Surrogate-model predictions

Mo3Si(100) [Pm-3n] on top of Cr(111) [Im-3m] / ML-estimated r2SCAN+rVV10 / separation work 4.41 J/m²
Pm-3m ErMg(110) on I4/mmm La2O2Te(103) / ML-estimated r2SCAN+rVV10 (remark: this method failed a lab check: work of separation) / separation work 1.31 J/m²
W(110) [Im-3m] on top of Na2Te(110) [Fm-3m] / ML-estimated r2SCAN+rVV10 (remark: this method failed a lab check: work of separation) / separation work 1.08 J/m²
PdAs2(100) [Pa-3] on top of Co(0001) [P6_3/mmc] / ML-estimated r2SCAN+rVV10 / separation work 2.54 J/m²
BiAlO3(11-20) [R3c] on top of Si2N2O(110) [Cmc2_1] / ML-estimated r2SCAN+rVV10 / separation work 2.05 J/m²
P-31c Ti6O(0001) on P63/mmc Ti2GaN(0001) / ML-estimated r2SCAN+rVV10 / separation work 4.76 J/m²
Hf5Ge3(10-10) [P6_3/mcm] on top of ZnS(110) [F-43m] / ML-estimated r2SCAN+rVV10 (remark: this method failed a lab check: work of separation) / separation work 2.39 J/m²
P63/mcm Hf5Si3(10-10) on Cmce P(010) / ML-estimated r2SCAN+rVV10 (remark: this method failed a lab check: work of separation) / separation work 3.05 J/m²
I41md NbP(101) on Fm-3m Pd(100) / ML-estimated r2SCAN+rVV10 / separation work 4.11 J/m²
Sr2Nb5O9(001) [P4/mmm] on top of AuSn4(010) [Ccce] / ML-estimated r2SCAN+rVV10 / separation work 0.95 J/m²
Y2C3(110) [I-43d] on top of CdTe(110) [F-43m] / ML-estimated r2SCAN+rVV10 (remark: this method failed a lab check: work of separation) / separation work 1.5 J/m²
P-31c Ti6O(0001) on R-3m Ba3Nb2O8(0001) / ML-estimated r2SCAN+rVV10 (remark: this method failed a lab check: work of separation) / separation work 1.25 J/m²
LaMg(111) [Pm-3m] on top of ScAl3(111) [Pm-3m] / ML-estimated r2SCAN+rVV10 / separation work 2.24 J/m²
Bi2O2Te(101) [I4/mmm] on top of CdCl2(0001) [R-3m] / ML-estimated r2SCAN+rVV10 / separation work 0.28 J/m²
Cu(110) [Fm-3m] on top of Mg3Nb6O11(01-12) [P-3m1] / ML-estimated r2SCAN+rVV10 (remark: this method failed a lab check: work of separation) / separation work 1.72 J/m²
TaSe3(10-2) [P2_1/m] on top of Mo3Ge(100) [Pm-3n] / ML-estimated r2SCAN+rVV10 / separation work 2.17 J/m²
Hf(0001) [P6_3/mmc] on top of YOF(0001) [R-3m] / ML-estimated r2SCAN+rVV10 (remark: this method failed a lab check: work of separation) / separation work 0.8 J/m²
R-3m PtCoO2(11-20) on P63/mmc Tc(0001) / ML-estimated r2SCAN+rVV10 / separation work 3.53 J/m²
Pt(001) on an olivine-type BeAl2O4(101) substrate / ML-estimated r2SCAN+rVV10 (remark: this method failed a lab check: a work of adhesion's change between two substrates) / ideal work of separation (W_sep) 1.72 J/m²
TaSb2(10-1) [C2/m] on top of Sb2Te2Se(0001) [R-3m] / ML-estimated r2SCAN+rVV10 (remark: this method failed a lab check: work of separation) / separation work 0.3 J/m²
Im-3m W(110) on Pnnm FeP2(101) / ML-estimated r2SCAN+rVV10 (remark: this method failed a lab check: work of separation) / separation work 4.43 J/m²
RbSmS2(10-14) [R-3m] on top of CdSe(110) [F-43m] / ML-estimated r2SCAN+rVV10 / separation work 0.58 J/m²
Pd(100) [Fm-3m] on top of ScAl3(111) [Pm-3m] / ML-estimated r2SCAN+rVV10 / separation work 4.51 J/m²
Mo(110) on a wurtzite-type GaN(10−10) substrate / ML-estimated r2SCAN+rVV10 (remark: this method failed its lab check) / ideal work of separation (W_sep) 3.06 J/m²